Zn7Sr2F18 (#2) was studied in ML-r2SCAN, where its low-frequency dielectric constant equals 10.0.
Within ML-r2SCAN and HSE06, LiCuSeO4F (#15) is found to have a low-frequency dielectric constant of 8.4.
FrLi5B2O6 (#15) was studied in ML-HSE06, where its low-frequency dielectric constant equals 8.4.
ordered Zr0.75Ti0.25O2 (#14) was studied in ML-r2SCAN, where its low-frequency dielectric constant equals 30.7.
CrAl2TaTeO10 (#136) was studied in ML-r2SCAN+U and HSE06, where its low-frequency dielectric constant equals 14.2.
Within ML-r2SCAN+U and HSE06, ZrWO4 (C2/m) is found to have a low-frequency dielectric constant of 23.5.
Cd4Mg3Ba3S3O7 (#42) was studied in ML-r2SCAN, where its low-frequency dielectric constant equals 18.1.
PdMgF6 (#148) was studied in ML-r2SCAN, where its low-frequency dielectric constant equals 4.95.
Sn2PaK3O6 (#1) was studied in ML-r2SCAN, where its low-frequency dielectric constant equals 12.2.
AcLaTl2Se4 (#10) was studied in ML-r2SCAN and r2SCAN+rVV10, where its low-frequency dielectric constant equals 19.8.
Within ML-r2SCAN, MgLiCsH4 (#129) is found to have a low-frequency dielectric constant of 8.8.
TcGd3O7 (#38) was studied in ML-HSE06, where its low-frequency dielectric constant equals 24.7.
Within ML-r2SCAN and r2SCAN+rVV10, Ba2YScS5 (Cmc21) is found to have a low-frequency dielectric constant of 14.2.
Li3Mg2BiO6 (C2/m) was studied in ML-r2SCAN, where its low-frequency dielectric constant equals 16.2.
Al3YN4 (#8) was studied in ML-r2SCANh, where its low-frequency dielectric constant equals 10.2.
Within ML-r2SCANh, GaNd3O6 (#36) is found to have a low-frequency dielectric constant of 13.8.
ordered Mg0.6Zn0.4O (#166) was studied in ML-r2SCANh, where its low-frequency dielectric constant equals 13.7.
Within ML-r2SCAN and r2SCAN+rVV10, CaNb2NiAg2F18 (P63) is found to have a low-frequency dielectric constant of 6.9.
Within ML-r2SCAN+U and HSE06, Ca3LuV2O9 (P1) is found to have a low-frequency dielectric constant of 31.5.
Mn3Zn2S8 (#12) was studied in ML-r2SCAN+U and HSE06, where its low-frequency dielectric constant equals 17.3.
Within ML-r2SCAN and r2SCAN+rVV10, CaLu2SnS5 (R3) is found to have a low-frequency dielectric constant of 27.3.
Nb2Sr4TeO12 (#160) was studied in ML-r2SCAN, where its low-frequency dielectric constant equals 38.8.
Within ML-r2SCAN+U and HSE06, CrNbMg2F12 (#15) is found to have a low-frequency dielectric constant of 5.86.
Within ML-r2SCANh, Ba(IO3)2 (P21) is found to have a low-frequency dielectric constant of 9.0.
Within ML-r2SCAN, WSn3Se6 (#113) is found to have a low-frequency dielectric constant of 20.7.
Within ML-r2SCAN, VSr2N3 (#160) is found to have a low-frequency dielectric constant of 17.7.
RuBeBi2S6 (#14) was studied in ML-r2SCAN and HSE06, where its low-frequency dielectric constant equals 34.6.
Within ML-r2SCAN, BeWO3 (P21/c) is found to have a low-frequency dielectric constant of 15.5.
Within ML-PBEsol+U, Ni2Zn3Be10O15 (#36) is found to have a low-frequency dielectric constant of 8.8.
TlSnBr3 (Pm-3m) was studied in ML-r2SCAN and r2SCAN+rVV10, where its low-frequency dielectric constant equals 69.
Within ML-r2SCAN, Sr3Ca2O5 (P21/m) is found to have a low-frequency dielectric constant of 16.5.
double perovskite MoMgSr2O6 (#87) was studied in ML-r2SCAN, where its low-frequency dielectric constant equals 23.7.